Ag2 Mo1 S4 in I$\bar{4}$2m
functional: ML-r²SCAN+rVV10
hole mass: 0.97 m_e

O3 Zn1 Zr1 in Pc
functional: ML-DFT (r2SCAN)
hole mass: 2.85 m_e

Ba2 O12 Si3 Ti2 in P$\bar{1}$
functional: ML-DFT (r2SCAN)
hole mass: 5.4 m_e

Cr1 P1 S4 in C2/m
functional: ML-r²SCAN+rVV10
hole mass: 1.55 m_e

La1 O8 Rb3 Ta2 in P$\bar{3}$m1
functional: ML-DFT (r2SCAN)
hole mass: 6.5 m_e

Gd1 H4 N1 O12 P4 in C2/c
functional: ML-DFT (r2SCAN)
hole mass: 13.1 m_e

Ge4 La6 S17 in P$\bar{1}$
functional: ML-DFT (r2SCAN)
hole mass: 3.01 m_e

Br4 Cs2 I2 Np1 in I4/mmm
functional: ML-r²SCAN+rVV10
hole mass: 3.18 m_e

C$_{12}$H$_{12}$N$_2$O$_2$S in P$\bar{1}$
functional: ML-r²SCAN+rVV10
hole mass: 8.5 m_e

S3 Se4 in Pnma
functional: ML-r²SCAN+rVV10
hole mass: 2.00 m_e

As6 Ba2 Cd1 O28 Si8 in P$\bar{4}$2$_1$m
functional: ML-DFT (r2SCAN)
hole mass: 10.4 m_e

As2 F11 H4 Li4 Ru1 in P$\bar{1}$
functional: ML-r²SCAN+rVV10
hole mass: 23.0 m_e

La3InS6 in Pnnm
functional: ML-DFT (r2SCAN)
hole mass: 1.24 m_e

K3 O4 V1 in C2
functional: ML-DFT (r2SCAN)
hole mass: 11.5 m_e

As3 Ba5 F5 Ga1 Li1 in Pnma
functional: ML-DFT (r2SCAN)
hole mass: 0.91 m_e

Ag1 As2 F11 in Ibam
functional: ML-DFT (r2SCAN)
hole mass: 17.9 m_e